# A fitted model's guesses for known or invented materials (not calculations)

When C12H21F2NO3S in P-1 is calculated with ML-r²SCAN+SOC, the conduction-band spin-splitting constant α is 0.000 eV Å.

When K2GeMo3O12 in R-3m is calculated with ML-r²SCAN shifted to the HSE06 gap, the ordinary-ray index of refraction at a wavelength of 589 nm is 2.2.

When Fe3Ga2Hf in P-6m2 is calculated with ML-DFT-r2SCAN, the maximum local moment m_max is 2.5 μ_B.

We ran ML-DFT-r2SCAN on LaPd3Si2 in P6/mmm and found that its lightness in the CIE L*a*b* color space is 73.

We ran ML-DFT-r2SCAN on Ta6Ti3Zn2Tc3 in R-3 (remark: probably metallic, and in good metals electrons carry most of the heat) and found that its κ_min is 0.9 W/m·K.

We ran ML-DFT-r2SCAN on ZnC4N4H2S6 in Pbcn and found that its highest zone-centre LO frequency is 3108 1/cm.

When CaLiScF6 in P-31c is calculated with ML-r²SCAN shifted to the HSE06 gap, the ordinary-ray index of refraction at a wavelength of 589 nm is 1.4.

We ran ML-r²SCAN+SOC on Ba3PO2N2F in C2/c and found that its band gap Eg including spin-orbit coupling (r2SCAN) is 3.1 eV.

We ran ML-DFT-r2SCAN on AlSrSbO in R-3c (at 300 K) and found that its percentage of lattice thermal conductivity from wave-like tunnelling is 2.

We ran ML-DFT-r2SCAN on YZr3F15 in C2/c and found that its bulk-to-shear modulus ratio is 1.9.

When Pb(111) on Hf-ended SrHfO3(010) (orthorhombic perovskite structure) is calculated with ML-r²SCAN+rVV10 (remark: this method failed a lab check), the Young's contact angle is 73 °.

We ran ML-r²SCAN shifted to the HSE06 gap on K2BaCeF8 in I-4m2 and found that its birefringence in the long-wavelength limit is 0.005.

When the (102) surface of TiNbF6 in I4/mmm is calculated with ML-r²SCAN+U, the estimated surface gap is 0.4 eV.

When Fe2Ni6Ga in C2/m is calculated with ML-DFT-r2SCAN, the (ρλ)_max (worst transport axis) is 12 ×10⁻¹⁶ Ω m².

When LiBi3S3BrCl3 in Aem2 is calculated with ML-r²SCAN+rVV10 shifted to the HSE06 gap, the direct optical absorption coefficient α at λ = 589 nm is 0 per μm.

When YNi2Zn6 in P6/mmm is calculated with ML-DFT-r2SCAN, the spectral width of the indefinite-permittivity range is 0.00 eV.